ML-r²SCAN with HSE06 band edges gives a V3Si contact to H-terminated diamond(001) (remark: this method failed a lab check) a Schottky barrier to the conduction band of 4.9 eV.
ML-r²SCAN predicts that a WC contact to AlGaN2(000-1) has an energy per unit interface area of 2.5 J/m².
ML-r²SCAN gives Rh5As2(011) surface in Cmcm a work function φ of 4.8 eV.
ML-r²SCAN predicts that Sr3Ca4Zn in P4/mmm has a Drude plasma frequency of 3.2 eV.
ML-r²SCAN predicts that Y14Cu2P6S7 in R-3m has a modulus of rigidity of 56 GPa.
ML-r²SCAN gives a-CoNbAlCr (atomic ratio Co:Nb:Al:Cr = 48:22:19:11) (remark: a learned potential made the glass) a mass per unit volume of 7.5 g/cm^3.
ML-r²SCAN+rVV10 predicts that a neutral O vacancy in Ga2Ti2TaNbO12 in Cmm2 (O-rich) has a defect formation enthalpy ΔHf of 5.1 eV.
ML-r²SCAN predicts that AgAlSnS4 in I-4 (at 300 K) has an isotopically pure lattice thermal conductivity of 2.2 W/m·K.
ML-r²SCAN predicts that ZrAgYb in Cmcm has a modulus of rigidity of 32 GPa.
ML-r²SCAN predicts that amorphous Si43Te57 (remark: a learned potential made the glass) has an ε(0) of 11.
ML-r²SCAN gives YNi11In in C2/m a bulk elastic modulus of 173 GPa.
ML-r²SCAN predicts that the (110) surface of MgTaOs2 in Fm-3m has a work function φ of 4.6 eV.
ML-r²SCAN gives Mg2SrSi3O9 in P-1 a static relative permittivity of 8.
ML-r²SCAN gives CaB2O4 in Pccn (at 300 K) an isotopically pure lattice thermal conductivity of 7 W/m·K.
ML-r²SCAN+rVV10 gives LaInSe2 in R-3m (remark: without LO-TO splitting) an ω_max(Γ) of 161 cm⁻¹.
ML-HSE06 with spin–orbit coupling gives the In0.5625Al0.1875Ga0.25As0.625P0.375/Al0.25Ga0.75As0.3125Sb0.6875 interface, (001) orientation, at the in-plane lattice constant of InP (remark: this method failed a lab check) a conduction band offset ΔEc (positive if lower in In0.5625Al0.1875Ga0.25As0.625P0.375) of 0.5 eV.